compound; symmetry; system; theory; remark; result
GaP/In0.25Ga0.75As0.3125P0.6875 on GaAs(001); -; -; ML-HSE06 + SOC; this method failed a lab check; valence-band offset (GaP minus In0.25Ga0.75As0.3125P0.6875) -0.02 eV
Ta7Nb4BN12; Cmcm, #63; -; ML-r2SCAN meta-GGA; -; ΔEf -1.24 eV atom⁻¹
ordered Mg0.25Cd0.75S; Pmn21, #31; temperature: 300; ML-r2SCAN meta-GGA; -; isotopically pure average lattice thermal conductivity at 300 K (r2SCAN, BTE) 6.7 W/m-K
Sc4Ir5Ga; P4/mmm, #123; -; ML-r2SCAN meta-GGA; -; ΔEf -1.01 eV atom⁻¹
IrVO(SeO3)2; P21/c, #14; -; ML-HSE06 hybrid DFT; -; electronic contribution to the dielectric constant 4.50
amorphous CaO-doped SrO (18 mol% CaO); -; -; ML-r2SCAN+rVV10; a learned potential made the glass; formation energy -2.84 eV atom⁻¹
Cd0.25Mg0.75S0.5625Te0.4375/In0.75Al0.0625Ga0.1875As heterojunction, pseudomorphic on GaAs(001); -; -; ML-HSE06 + SOC; this method failed a lab check; conduction-band offset (In0.75Al0.0625Ga0.1875As minus Cd0.25Mg0.75S0.5625Te0.4375) -0.75 eV
Tl2MnCl5; I4mm, #107; -; ML-HSE06 hybrid DFT; -; estimated E_gap 1.19 eV